Surrogate-model predictions

ML-predicted r²SCAN+rVV10 gives La(001) on ZrC(110) (rock salt structure) (remark: this method has passed no lab check, and failed one on pairs that react) an interfacial work of separation of 3.38 J m-2.
ML-predicted r²SCAN+rVV10 gives R-3m Bi2Te3(0001) on Fm-3m ScN(100) an interfacial work of separation of 0.46 J m-2.
ML-predicted r²SCAN+rVV10 gives Cmcm CaSO4(001) on Immm Rb2PtS2(011) an interfacial work of separation of 0.37 J m-2.
ML-predicted r²SCAN+rVV10 predicts that Ir(111) on Si-ended W5Si3(110) (W5Si3 structure) (remark: this method has passed no lab check, and failed one on pairs that react) has an interfacial work of separation of 4.28 J m-2.
ML-predicted r²SCAN+rVV10 gives Sc2C(0001) deposited on SrY2O4(100) (remark: this method failed a lab check: work of separation) an interfacial work of separation of 1.1 J m-2.
ML-predicted r²SCAN+rVV10 predicts that Ta(110) deposited on Hf5Ge3(10-10) has an interfacial work of separation of 4.64 J m-2.
ML-predicted r²SCAN+rVV10 gives monoclinic MoO2(010) deposited on Fe3Al(100) an interfacial work of separation of 2.89 J m-2.
ML-predicted r²SCAN+rVV10 gives SrPd2(111) deposited on YB12(111) an interfacial work of separation of 3.47 J m-2.
ML-predicted r²SCAN+rVV10 predicts that Sr2NI(10-14) deposited on BaSb2O6(11-20) has an interfacial work of separation of 0.77 J m-2.
ML-predicted r²SCAN+rVV10 predicts that Na(110) deposited on SrNb4O6(001) has an interfacial work of separation of 1.05 J m-2.
ML-predicted r²SCAN+rVV10 gives YZn(100) deposited on CaHBr(001) (remark: this method failed a lab check: work of separation) an interfacial work of separation of 0.34 J m-2.
ML-predicted r²SCAN+rVV10 gives Ca(100) deposited on TiB(001) an interfacial work of separation of 2.04 J m-2.
ML-predicted r²SCAN+rVV10 predicts that P63/mmc Mg(10-11) on I-42d AgAlTe2(110) (remark: this method failed a lab check: work of separation) has an interfacial work of separation of 0.86 J m-2.
ML-predicted r²SCAN+rVV10 predicts that I4/mmm ZrH2(101) on Fm-3m CaO(100) (remark: this method failed a lab check: work of separation) has an interfacial work of separation of 0.65 J m-2.
ML-predicted r²SCAN+rVV10 gives In(001) deposited on PbTe(100) (remark: this method failed a lab check: work of separation) an interfacial work of separation of 0.57 J m-2.
ML-predicted r²SCAN+rVV10 predicts that NbAs2(20-1) deposited on WN(0001) has an interfacial work of separation of 3.76 J m-2.